# A fitted model's guesses for materials that may not exist

formula & space group & theory & remark & top optical phonon [cm⁻¹] \\
\hline
Hf$_7$TiNb$_8$O$_{24}$N$_8$ & P1 & ML-DFT-HSE06 & without LO-TO splitting & 881 \\
InNi$_5$Se$_3$ & P31m & ML-r²SCAN+rVV10 & without LO-TO splitting & 289 \\